Rough figures, taken from calculations and perturbed at random.

In the approximate r²SCAN description of Ta-vacancy-assisted migration of Ta-site Ag in bcc tantalum, the formation energy of a vacancy is about 2.78 eV.
The approximate r²SCAN result for the formation energy of a vacancy of Al-vacancy-assisted migration of Al-site Cr in fcc aluminum (remark: The lowest form has the vacancy as far from the guest as the definition allows, so they may repel, and be kept together only by the definition) is 0.60 eV.
Within the approximate r²SCAN approximation, the formation energy of a vacancy for Mo migration by the vacancy mechanism in W (Im-3m, bcc, on W's site, paired with a vacancy of W) takes the value about 3.9 eV.
Next is Au-vacancy-assisted migration of Au-site Mg in fcc gold, where approximate r²SCAN puts the formation energy of a vacancy at 0.26 eV.
Checked the approximate r²SCAN formation energy of a vacancy for Ir-vacancy-assisted migration of Ir-site Mo in fcc iridium and got about 1.83 eV.
